Estimates, from a fitted model

For each compound: ML-estimated average atomic volume [Å³]; ML-estimated Young's modulus [GPa]; ML-estimated Debye characteristic temperature [kelvin]; ML-estimated formation enthalpy [eV/atom]; ML-estimated coefficient of linear thermal expansion [10⁻⁶/K]
YbAl2Rh (Cmcm) | 17.8, 117, 277, -0.8, 12.4
B9Li9N20Zn12 | 11.2, 102, 460, -0.71, 9.7
Cs2W2O7 | 17.4, 56, 219, -2.3, 20.7
LaSn6H2BrCl2 | 25, 39.5, 177, -0.71, 19.7
NaPb$_{4}$ClO$_{4}$ (P4/n) | 21, 34.9, 163, -1.3, 23.8
K2PdBr0.8F3.2 | 20, 33.2, 235, -2.2, 34.4
Pd2Te3 | 23, 73, 208, -0.36, 13.4
NaMoVO$_{6}$ | 13.2, 68, 366, -2.2, 17.7
Sr$_{2}$P$_{0.04}$As$_{3.96}$Ti$_{3}$O$_{18}$ | 13.4, 116, 447, -2.4, 7.3
Sb0.97Bi0.03O2 | 12.9, 151, 393, -1.6, 8.0
HgBi4Ba2S9 | 27, 52, 195, -0.8, 16.1
Ag0.97Tm0.03 | 17.4, 84, 227, -0.04, 18.7
KZrAgS$_{3}$ | 23, 54, 235, -1.4, 17.8
Ga$_{2}$Ni$_{3}$S$_{2}$ | 14.4, 114, 321, -0.56, 15.1
ZrCd3S2Cl6 | 25, 33.9, 194, -1.5, 19.4
DySiFe3 | 14.9, 169, 372, -0.39, 11.1
C$_{6.79}$Si$_{0.21}$H$_{6}$N$_{4}$Hg | 12.2, 13.8, 207, 0.17, 27.5
V$_{2}$AgH$_{8}$C$_{2}$Co$_{2}$O$_{6}$ | 9.4, 66, 388, -0.9, 15.1
AgAsF6 | 14.0, 18.2, 177, -2.0, 26.9
Be13O (Fm-3c) | 8.1, 289, 1158, -0.27, 10.1
Rb$_{9}$CeGeTe$_{8}$ | 43, 18.6, 127, -1.2, 28.4
Sm$_{3}$IO$_{4}$ | 18.8, 92, 277, -3.5, 13.0
GdDy$_{4}$Cr$_{3}$Se$_{12}$ | 22, 89, 248, -1.6, 11.5
KIn$_{3}$NiC$_{6}$N$_{6}$ | 19.1, 37.2, 236, 0.15, 13.0
SnSO | 17.8, 92, 314, -1.2, 8.6
Ba$_{5}$Ru$_{2}$Br$_{2}$O$_{9}$ (Pnma) | 19.8, 65, 247, -2.4, 14.9
Cu2VO3(AsO4) | 12.4, 88, 375, -1.5, 7.1
KSr$_{4}$Yb$_{3}$O$_{9}$ | 15.5, 146, 378, -3.3, 11.7
Cs$_{0.03}$Rb$_{0.97}$Yb$_{7}$Se$_{11}$ | 26, 59, 192, -1.9, 15.8
K$_{2}$NiH$_{6}$Ge$_{4}$N$_{4}$O$_{3}$ | 13.5, 51, 328, -0.70, 16.5
CaZnPNaO$_{5}$ | 11.8, 113, 496, -2.7, 12.1
DyRbZrS$_{3}$ | 24, 86, 272, -2.0, 14.0